Output of a DFT surrogate:

We ran ML-r2SCAN+rVV10 on R-3m RbLaSe2(10-14) deposited on R-3m NaLuS2(0001) and found that its interface dipole (ID) is 1.45 eV.
We ran ML-r2SCAN+rVV10 on Fm-3m Pt(111) deposited on Pnnm FeAs2(001), lattice match 3 and found that its interface dipole (ID) is 1.05 eV.
When 4H SiC(11-20) on F-43m CuI(110) is calculated with ML-r2SCAN+rVV10, the interface dipole (ID) is 0.48 eV.
When C2/m Ga2O3(100) deposited on R-3m GaGeTe(0001) is calculated with ML-r2SCAN+rVV10, the interface dipole (ID) is 0.24 eV.
When Fm-3m Rh(110) deposited on Pnma LaCrO3(100) is calculated with ML-r2SCAN+rVV10, the interface dipole (ID) is 0.27 eV.
We ran ML-r2SCAN+rVV10 on P-3m1 NiTe2(0001) deposited on Pnma Sb2Se3(100) and found that its interface dipole (ID) is 0.09 eV.
When Fm-3m LaTe(100) deposited on R-3m CaCN2(01-12) is calculated with ML-r2SCAN+rVV10, the interface dipole (ID) is 0.89 eV.
We ran ML-r2SCAN+rVV10 on P21/c Pb2O3(100) deposited on R3m InSe(0001) and found that its interface dipole (ID) is -0.08 eV.
When Pm-3m KZnF3(100) deposited on F-43m ZnSe(110) is calculated with ML-r2SCAN+rVV10, the interface dipole (ID) is -0.37 eV.
We ran ML-r2SCAN+rVV10 on Fm-3m CeO2(111) deposited on P63/mmc Li3As(0001) and found that its interface dipole (ID) is 1.39 eV.
When Fm-3m K2O(111) deposited on R-3m Al4C3(0001) is calculated with ML-r2SCAN+rVV10, the interface dipole (ID) is -1.42 eV.
When F-43m AlP(110) deposited on F-43m VFeSb(110) is calculated with ML-r2SCAN+rVV10, the interface dipole (ID) is 0.45 eV.
When P21/c MoO2(010) deposited on I-42d AgInS2(103), lattice match 2 is calculated with ML-r2SCAN+rVV10, the interface dipole (ID) is 0.44 eV.
We ran ML-r2SCAN+rVV10 on P-3m1 Sc2C(0001) deposited on Pmc21 AlInN2(100) [wurtzite (11-20)] and found that its interface dipole (ID) is 0.41 eV.
When R-3m RbHoO2(10-14) on P4/nmm SrTiN2(001) is calculated with ML-r2SCAN+rVV10, the interface dipole (ID) is -0.73 eV.
When P-3m1 BaMg2P2(0001) on Fd-3m Si(111) is calculated with ML-r2SCAN+rVV10, the interface dipole (ID) is -1.74 eV.